GdSc2Si16Sn3 [No. 166]; ML-DFT-PBEsol; bulk resistivity at room temperature: 36 μΩ-cm
CuGa2Te4 [No. 227]; ML-DFT-PBEsol; bulk resistivity at room temperature: 59 μΩ-cm
Ti2VBC2 [No. 63]; ML-DFT (r2SCAN); bulk resistivity at room temperature: 27 μΩ-cm
MgAgSb [No. 129]; ML-DFT (r2SCAN); bulk resistivity at room temperature: 48 μΩ-cm
Fe3Al2Si4 [No. 63]; ML-DFT (r2SCAN); bulk resistivity at room temperature: 18 μΩ-cm
Sc4AsTe3 [Cmmm]; ML-DFT (r2SCAN); bulk resistivity at room temperature: 46 μΩ-cm
Ba2Sb [No. 139]; ML-DFT (r2SCAN); bulk resistivity at room temperature: 134 μΩ-cm
Li3Mg3Al3Cu6Rh4 [No. 8]; ML-DFT (r2SCAN); bulk resistivity at room temperature: 10 μΩ-cm
YCoIrGe2 [I-4m2]; ML-DFT (r2SCAN); bulk resistivity at room temperature: 22 μΩ-cm
Ti4CoIr3Pt [No. 21]; ML-DFT-PBEsol; bulk resistivity at room temperature: 35 μΩ-cm
BaCrS3 [P63/mmc]; ML-DFT-PBEsol; bulk resistivity at room temperature: 149 μΩ-cm
Lu3BC3 [No. 63]; ML-DFT (r2SCAN); bulk resistivity at room temperature: 48 μΩ-cm
Ta2VMn3 [No. 123]; ML-DFT (r2SCAN); bulk resistivity at room temperature: 11 μΩ-cm
CeNbP [No. 62]; ML-DFT (r2SCAN); bulk resistivity at room temperature: 82 μΩ-cm
Ca2CuHfSe5 [No. 36]; ML-DFT (r2SCAN); bulk resistivity at room temperature: 106 μΩ-cm
Ta2Ti4Mn3V9 [No. 71]; ML-DFT (r2SCAN); bulk resistivity at room temperature: 69 μΩ-cm
BaMg7Te2Pt10 [No. 191]; ML-DFT (r2SCAN); bulk resistivity at room temperature: 23 μΩ-cm
UTl3VIr3W2 [No. 12]; ML-DFT (r2SCAN); bulk resistivity at room temperature: 85 μΩ-cm
SrInRe2N6 [No. 191]; ML-DFT (r2SCAN); bulk resistivity at room temperature: 125 μΩ-cm
Sc3ZnGa3 [No. 63]; ML-DFT (r2SCAN); bulk resistivity at room temperature: 62 μΩ-cm
Sc3NbC4 [Cmmm]; ML-DFT (r2SCAN); bulk resistivity at room temperature: 21 μΩ-cm
TaNb2 [No. 141]; ML-DFT (r2SCAN); bulk resistivity at room temperature: 19 μΩ-cm
Zr3Co8Ni [No. 160]; ML-DFT (r2SCAN); bulk resistivity at room temperature: 77 μΩ-cm
ZnSiRu2Pt7Rh16 [No. 123]; ML-DFT-PBEsol; bulk resistivity at room temperature: 20 μΩ-cm
SiSn2 [Pnma]; ML-DFT (r2SCAN); bulk resistivity at room temperature: 32 μΩ-cm
HfSc3N4 [No. 164]; ML-DFT-PBEsol; bulk resistivity at room temperature: 18 μΩ-cm
MoHf2N3 [No. 164]; ML-DFT (r2SCAN); bulk resistivity at room temperature: 44 μΩ-cm
BaFeGe [P63/m]; ML-PBEsol with spin–orbit coupling; bulk resistivity at room temperature: 167 μΩ-cm
LaHf2Sn6Rh9 [No. 42]; ML-DFT-PBEsol; bulk resistivity at room temperature: 53 μΩ-cm
SbCuGa2 [Fm-3m]; ML-DFT (r2SCAN); bulk resistivity at room temperature: 17 μΩ-cm
Ba12NiAu6 [No. 111]; ML-DFT (r2SCAN); bulk resistivity at room temperature: 143 μΩ-cm
HoIrIn [No. 189]; ML-DFT (r2SCAN); bulk resistivity at room temperature: 58 μΩ-cm